Q: What does ML-r2SCAN give for the lutetium arsenate (110) surface (I41/amd) (from the bulk band edges)?
A: The ionization energy is 8.57 eV.

Task: estimate the ML-r2SCAN+U result for the (21-30) surface of AlHfMo3O8 (P63mc) (from the bulk band edges).
Answer: ionization energy 5.49 eV

Task: estimate the ML-r2SCAN result for the K4Rb2Mg9S12 (001) surface (P-1) (from the bulk band edges).
Answer: ionization energy 3.88 eV

Task: estimate the ML-r2SCAN result for the La2CaTiO6 (10-2) surface (P21/c) (from the bulk band edges).
Answer: ionization energy 5.29 eV

Task: estimate the ML-r2SCAN+U result for the NiPtO3 (0001) surface (R-3) (from the bulk band edges).
Answer: ionization energy 5.70 eV

Task: estimate the ML-r2SCAN result for the potassium hydrogen disulfate (10-1) surface (P21/c) (from the bulk band edges).
Answer: ionization energy 8.27 eV

Q: What does ML-HSE06 give for the Cd2TeS (110) surface (I-42d) (from the bulk band edges)?
A: The ionization energy is 6.06 eV.

Task: estimate the ML-r2SCAN result for the CaMgHf2O6 (10-11) surface (R-3) (from the bulk band edges).
Answer: ionization energy 6.29 eV

Q: What does ML-HSE06 give for the Ba2GeTe2S2 (10-1) surface (P21/m) (from the bulk band edges)?
A: The ionization energy is 4.37 eV.

Task: estimate the ML-HSE06 result for the Cs3GaP2 (010) surface (P21/c) (from the bulk band edges).
Answer: ionization energy 2.29 eV

Q: What does ML-r2SCAN+U give for the Ba2CuTeO6 (111) surface (Fm-3m) (from the bulk band edges)?
A: The ionization energy is 4.71 eV.

Task: estimate the ML-HSE06 result for the Ho3Sn2Se8I (100) surface (C2/c) (from the bulk band edges) (remark: 4f levels left out).
Answer: ionization energy 6.52 eV

Task: estimate the ML-r2SCAN+rVV10 result for the Ba3Sr3In4As8 (101) surface (C2/c) (from the bulk band edges).
Answer: ionization energy 3.56 eV

Task: estimate the ML-r2SCAN result for the (110) surface of La2GeSe (I-42d) (from the bulk band edges).
Answer: ionization energy 3.57 eV

Q: What does ML-r2SCAN give for the Ba7AlTa16O48 (001) surface (P1) (from the bulk band edges)?
A: The ionization energy is 3.30 eV.

Q: What does ML-r2SCAN+rVV10 give for the germanium disulfide (100) surface (C2/m) (from the bulk band edges)?
A: The ionization energy is 6.45 eV.

Task: estimate the ML-HSE06 result for the (100) surface of Ga2AsP (I-42d) (from the bulk band edges).
Answer: ionization energy 5.37 eV

Q: What does ML-r2SCAN+U give for the Ag3B5O9 (10-11) surface (P-6m2) (from the bulk band edges)?
A: The ionization energy is 6.04 eV.

Task: estimate the ML-HSE06 result for the Hf3TiO8 (10-2) surface (P-1) (from the bulk band edges).
Answer: ionization energy 7.29 eV

Task: estimate the ML-r2SCAN result for the silver antimony sulfide (010) surface (C2/c) (from the bulk band edges).
Answer: ionization energy 5.52 eV

Task: estimate the ML-HSE06 result for the ZrNbP4S16 (001) surface (I4/mmm) (from the bulk band edges).
Answer: ionization energy 6.28 eV

Task: estimate the ML-HSE06 result for the (110) surface of LiGaSi2O6 (C2/c) (from the bulk band edges).
Answer: ionization energy 9.33 eV

Q: What does ML-r2SCAN+U give for the cobalt(II) fluoride (110) surface (P42/mnm) (from the bulk band edges)?
A: The ionization energy is 7.62 eV.

Q: What does ML-r2SCAN+U give for the Mg2Be3Mo7O16 (001) surface (P42/mmc) (from the bulk band edges)?
A: The ionization energy is 4.53 eV.

Q: What does ML-r2SCAN give for the Rb7TaBi14Se6O21 (010) surface (P-1) (from the bulk band edges)?
A: The ionization energy is 4.20 eV.

Task: estimate the ML-r2SCAN result for the NaAg3Ge2O6 (10-10) surface (P63/mcm) (from the bulk band edges).
Answer: ionization energy 5.56 eV

Task: estimate the ML-r2SCAN+rVV10 result for the La2Mg2Te5 (001) surface (P-4m2) (from the bulk band edges).
Answer: ionization energy 5.40 eV

Task: estimate the ML-HSE06 result for the Mg2AlSbO6 (3-2-12) surface (R3) (from the bulk band edges).
Answer: ionization energy 8.41 eV

Q: What does ML-HSE06 give for the Ba3Ti2O5F4 (101) surface (I4/mmm) (from the bulk band edges)?
A: The ionization energy is 5.61 eV.

Task: estimate the ML-HSE06 result for the (11-20) surface of Ge2TeS (R3m) (from the bulk band edges).
Answer: ionization energy 4.60 eV

Q: What does ML-HSE06 give for the Sb3AsSe6 (20-3) surface (P21/m) (from the bulk band edges)?
A: The ionization energy is 5.06 eV.

Task: estimate the ML-r2SCAN result for the BaCaScBiO6 (10-1) surface (P21/m) (from the bulk band edges).
Answer: ionization energy 5.90 eV